Surrogate-model predictions (not simulated directly):

tetragonal EuAgMo2O8 in I-4 by ML-r2SCAN meta-GGA → electron polaron mass 5.3 m_e
tetragonal Ti3Nb5VPtRh2 in I4/m by ML-r2SCAN meta-GGA → density of states at the Fermi level 0.646 per eV per atom